A fitted model's guesses for possibly hypothetical materials (not first-principles results)

With ML-DFT-r2SCAN, we obtain for NaLi2Cr3S10 [Pc] an average sound velocity of 2.70 km s⁻¹. With ML-r²SCAN+U, we obtain for Sr2TbCu2BiO7 [Ima2] a crystal density of 7.22 g/cm³. Calculations on NaSr2P4RuO8 [P-3m1] (at T = 300 K) with ML-DFT-r2SCAN yield a heat-capacity-weighted relative anharmonic linewidth (% of phonon frequency) of 2.73. With ML-r²SCAN+U+rVV10, we obtain for MnTiBr6 [P-31c] a me*[001] of 17.8 m0.